Neural-network predictions for known or invented materials.

According to ML-r2SCAN+U, CoPd2HfO6 in C2/m has a plasma frequency of 1.82 eV.
According to ML-r2SCAN+rVV10 with HSE06 band edges, the Co(0001)/single-layer ZrS$_3$ junction (remark: this method failed a lab check) has an electron barrier of 0.16 eV.